Estimates, from a fitted model

Columns: ML-estimated band gap [electron-volts]; ML-estimated microhardness [GPa]; ML-estimated enthalpy of formation from the elements [eV per atom]
tetragonal BiI0.08Br0.92O [P4/nmm] = 2.35 1.27 -1.2
monoclinic K3SmAs2O8 [C2/c] = 5.16 2.64 -2.3
GeAgTe3 = 0.51 1.38 -0.11
Co2V3ErO11 = 1.80 6.6 -2.4
Cu2ZnSn0.59Si0.41S4 = 1.90 3.54 -0.63
EuLaO3 = 3.63 6.9 -3.6
SnCs2Br3F3 = 3.52 0.78 -2.2
Ba2P0.98As0.02Br = 1.73 1.86 -1.8